formula, space group, system, functional, remark, result
cubic Al(100)/hexagonal TiSe(101̄0) interface, -, -, ML-r2SCAN+rVV10, this method failed a lab check, work of separation 1.15 J/m²
KNa₄LiAlAs₃, #2, missing As atom (V_As), ML-HSE06, further charges may be stable, transition level above valence band (+1/0) 1.46 eV
orthorhombic RuAl₂(001) with a cubic Au(111) overlayer, -, -, ML-r2SCAN+rVV10 with HSE06 band edges, this method failed a lab check, electron barrier 0.81 eV
YCu₂GeSi, #107, -, ML-r2SCAN, -, shear modulus 71 GPa
amorphous 56.7Ga₂O₃·35.6Y₂O₃·7.7MgO, -, -, ML-r2SCAN, a learned potential made the glass, formation energy -2.79 eV/atom
amorphous 59SrO·41ZnO, -, -, ML-r2SCAN with HSE06's shift, a learned potential made the glass; this method failed a lab check, predicted Tauc gap 3.14 eV
amorphous Y₀.₄₃Si₀.₃₉Zr₀.₁₈O₁.₃₄₃N₀.₂₉₅, -, -, ML-r2SCAN with HSE06's shift, a learned potential made the glass; this method failed a lab check, predicted Tauc gap 4.35 eV
Ni(001) on KBr(110) (rock salt structure), -, -, ML-r2SCAN+rVV10 with HSE06 band edges, -, electron barrier 1.86 eV
Ba₂LaAlSe₅, #36, -, ML-r2SCAN and r2SCAN+rVV10, -, electronic permittivity 5.56
K₇Hg₄CuTe₄, #215, -, ML-HSE06, -, predicted band gap 1.91 eV
film of Ag(111) on V-terminated A15-type V₃Si(111), -, -, ML-r2SCAN+rVV10, this method failed a lab check, work of separation 2.55 J/m²
CaTi(BO3)2, R-3, (10-14) surface, ML-r2SCAN, -, ionization energy 6.87 eV
Ga₄SbAs₃, #215, C substitutional on As (C_As), ML-r2SCAN+rVV10 with HSE06 band edges, further charges may be stable, transition level above valence band (0/-1) 0.04 eV
ZrH₆C₃N₁₃Cl, #59, -, ML-r2SCAN+rVV10, -, predicted band gap 3.09 eV
LaAlₓSc₁₋ₓO₃ (x = 0.75)/NaₓAg₁₋ₓTaO₃ (x = 0.5) heterojunction grown on LaScO₃(001), -, -, an ML model of a dielectric-dependent hybrid+SOC, this method failed a lab check, hole barrier from the first layer into the second -0.38 eV
InₓAl₁₋ₓAs (x = 0.5)/InAs heterojunction grown on ZnTe(001), -, -, ML-HSE06+SOC, this method failed a lab check, hole barrier from the first layer into the second -0.17 eV
amorphous 86.4SiO₂·9.1La₂O₃·4.5Y₂O₃, -, -, ML-r2SCAN, a learned potential made the glass, formation energy -3.11 eV/atom
P₉H₁₀Cl₃NO, #2, -, ML-r2SCAN+rVV10, -, bulk modulus 11.3 GPa
MgOsSe4, Pna21, "Mg migration by the vacancy mechanism, charge: 3, path: the easiest", ML-r2SCAN on a learned potential's paths, -, migration barrier 1.57 eV
Ag2MnGaS4, I-4, -, ML-r2SCAN+rVV10, -, bulk modulus 69 GPa
Zr₂CBi₂, #166, -, ML-PBEsol, -, phonon-limited resistivity at 300 K 18.5 μΩ cm
PCu₃, #221, -, ML-r2SCAN, -, mean linear thermal expansion at 300 K 18.7 ppm/K
MnSb₈Mo₇O₃₂, #12, -, ML-r2SCAN, -, shear modulus 49 GPa
Y2Rh5C3, P4/mbm, -, ML-r2SCAN, -, plasma frequency 3.02 eV